Q: What does ML-r²SCAN give for Ta2V4C2NO3 (space group P-6m2)?
A: The magnitude of the spin polarisation of the Fermi-level density of states is 0.6 %.

Task: estimate the ML-r²SCAN result for Cs2Ca2(CO3)3 (space group I2_13).
Answer: r2SCAN band gap before spin-orbit correction 5.60 eV

Q: What does ML-r²SCAN give for Au3P11 (space group Cm)?
A: The cohesive energy of the solid is 3.42 eV per atom.

Task: estimate the ML-r2SCAN shifted to the HSE06 gap result for Ag2BiScSe4 (space group P2/m).
Answer: direct optical absorption onset E_onset at 1 μm⁻¹ 1.96 eV

Task: estimate the ML-r²SCAN result for Sr6CaTi(BO3)6 (space group R-3).
Answer: ρ 4.04 g/cm3

Task: estimate the ML-r²SCAN result for MnGa3Zn2 (space group Cmmm).
Answer: ρλ 17.0 ×10⁻¹⁶ Ω m²

Task: estimate the ML-r²SCAN result for Mn6BBi2 (space group C2/m).
Answer: volume-normalised absorption cross-section of a small spherical particle in water over 700–1350 nm 4.83 μm²/μm³

Task: estimate the ML-r2SCAN+rVV10 result for the point defect Vac_Se (q = 0) in Cu2ZrSe3 (space group C2/m) (Se-rich chemical potentials).
Answer: change in net magnetisation 0.00 Bohr magnetons

Q: What does ML-r²SCAN give for Pd7Bi3 (space group C2/m)?
A: The ρ is 12.6 g/cm3.

Task: estimate the ML-r²SCAN result for Sr2MgGa10 (space group I4/mmm).
Answer: imaginary dielectric function ε2 (interband only) at 0.5 eV 51

Task: estimate the ML-r²SCAN result for Ca2PtIr3Si4 (space group P-4m2).
Answer: energy width ΔE of the hyperbolic window 0.000 eV

Task: estimate the ML-r2SCAN with spin–orbit coupling result for Ba2LaNbO6 (space group P2_1/c).
Answer: conduction band spin splitting parameter αc 0.0000 eV Å